Estimated by a model fitted to DFT

When Hf_int, q = +2 in 4H-SiC is calculated with surrogate r2SCAN, the activation energy for migration is 2.28 eV.

When the Ge interstitial [+1] in zinc-blende ZnTe is calculated with ML-HSE06, the activation energy for migration is 0.78 eV.

When the +2 state of the Be interstitial in ZnS (zinc-blende) is calculated with ML-estimated r2SCAN, the hopping barrier for long-range diffusion is 0.89 eV.

We ran ML-predicted r2SCAN on S_int [0] in HfSiO4 (zircon-type) and found that its diffusion barrier is 0.61 eV.

When He on interstitial sites carrying total charge +2 in ZnO (wurtzite) is calculated with ML-HSE06, the energy barrier for diffusion (excluding formation) is 1.16 eV.

We ran ML-HSE06 on yttrium migration by the interstitial mechanism in InP (space group F-43m) (zinc-blende, charge +3) and found that its migration barrier is 1.87 eV.

When Si interstitial, q = +4 in Cu2O (cuprite) is calculated with ML-estimated r2SCAN, the long-range migration barrier is 1.15 eV.

We ran ML-r2SCAN on diffusing Sb interstitials with charge 0 in zinc-blende BAs and found that its energy barrier for diffusion (excluding formation) is 1.57 eV.

We ran ML-r2SCAN on Sr migration by the vacancy mechanism in GaSb (space group F-43m) (zinc-blende, on Ga's site, paired with a vacancy of Ga, charge +2) and found that its migration barrier is 1.94 eV.

When niobium hopping via vacancies in TiC (space group Fm-3m) (rock-salt, on Ti's site, paired with a vacancy of Ti) is calculated with ML-predicted r2SCAN, the long-range migration barrier is 5.46 eV.

We ran surrogate r2SCAN on the +3 state of Y(i) in fluorite CaF2 and found that its migration barrier is 2.81 eV.

When the +3 state of P atom at an interstitial site in SiGe (space group F-43m) (ordered zinc-blende) is calculated with ML-r2SCAN, the rate-limiting migration barrier is 1.35 eV.

When Nb migration by the interstitial mechanism in Ga2O3 (space group C2/m) (β-phase, charge +3) is calculated with surrogate HSE06, the migration barrier is 1.32 eV.

When interstitial As diffusion in ZrO2 (space group P21/c) (monoclinic, charge +3) is calculated with ML-r2SCAN, the hopping barrier for long-range diffusion is 3.06 eV.

When O migration by the interstitial mechanism in AlAs (space group F-43m) (zinc-blende, charge 0) is calculated with ML-predicted r2SCAN, the energy barrier for diffusion (excluding formation) is 2.11 eV.

We ran ML-HSE06 on Au interstitial, q = -1 in BeO (wurtzite) and found that its diffusion barrier is 1.14 eV.

When interstitial copper diffusion in BN (space group F-43m) (zinc-blende, charge 0) is calculated with ML-r2SCAN, the diffusion barrier is 0.6 eV.

We ran estimated r2SCAN on migration of interstitial Pt in InGaAs2 (space group P-4m2) (ordered zinc-blende, charge 0) and found that its migration barrier is 0.5 eV.

We ran ML-estimated DFT-r2SCAN on interstitial vanadium diffusion in orthorhombic Si2N2O (singly positive) and found that its migration barrier is 0.5 eV.

We ran ML-predicted HSE06 on Sb interstitial [+3] in rhombohedral LaAlO3 and found that its hopping barrier for long-range diffusion is 1.74 eV.

When Hf_N + V_N complex in WC-type TaN is calculated with surrogate r2SCAN, the diffusion barrier is 4.85 eV.

We ran ML-estimated r2SCAN on interstitially diffusing Br with charge +1 in rutile GeO2 and found that its migration energy is 0.66 eV.

When vacancy-mediated In diffusion in HfO2 (space group P21/c) (monoclinic, on Hf's site, paired with a vacancy of Hf, charge -5) is calculated with ML-r2SCAN, the activation energy for migration is 2.31 eV.

We ran estimated r2SCAN on S_Se–V_Se pair with charge 0 in zinc-blende ZnSe and found that its migration enthalpy is 2.25 eV.

We ran ML-predicted DFT (r2SCAN) on Rh-vacancy-assisted migration of Rh-site vanadium in fcc rhodium metal and found that its migration barrier is 1.69 eV.

When Ba substituting Sn and migrating via a Sn vacancy in the -6 charge state in rutile SnO2 is calculated with ML-estimated HSE06, the migration barrier is 2.96 eV.

When As_Ti + V_Ti complex carrying total charge -3 in TiO2 (space group I41/amd) (anatase) is calculated with estimated r2SCAN, the rate-limiting migration barrier is 2.51 eV.

We ran surrogate HSE06 on interstitially diffusing Pt carrying total charge +2 in MgO (rock-salt) and found that its energy barrier for diffusion (excluding formation) is 1.31 eV.

When Si_N–V_N pair carrying total charge +2 in wurtzite AlN is calculated with surrogate r2SCAN, the migration enthalpy is 3.67 eV.

When Ta_int [+1] in zinc-blende GaP is calculated with ML-estimated r2SCAN, the migration barrier is 1.47 eV.

When Be_i [+2] in C (space group Fd-3m) (diamond-cubic) is calculated with ML-HSE06, the rate-limiting migration barrier is 1.25 eV.

When the +1 state of Si-site C with an adjacent Si vacancy in Si (space group Fd-3m) (diamond-cubic) is calculated with ML-HSE06, the migration barrier is 2.69 eV.